A machine-learned model estimated all of the following values to approximate the stated functional; they are not calculations or measurements. Some random noise has been added.

For a system consisting of a single Sc interstitial sitting between the Y3Ge5 film and the Si(111) surface (remark: an idealized interface), the ML-r2SCAN dopant segregation energy (best interface site relative to the semiconductor interior, negative if the interface is preferred) is -0.12 eV.
The ML-r2SCAN prediction for the relaxed separation work of an overlayer of Al(111) on Zr-ended aluminium diboride-type ZrB2(0001) with B impurities at 9.9e14 cm⁻² at the buried interface (remark: not checked against measurements) is 3.8 J/m2.
ML-HSE06 | a pair of adjacent defects in SiGe comprising the H_i defect and S at a site normally held by Ge | pair binding energy (neutral charge states, negative if unbound) | 1.7 eV
In the ML-HSE06 description of the defect in germanium made by adding Li at an interstitial site to the dopant-decorated vacancy B2V, the interstitial detachment energy (cost of moving the added interstitial far from the cluster, all species neutral) is 2.47 eV.
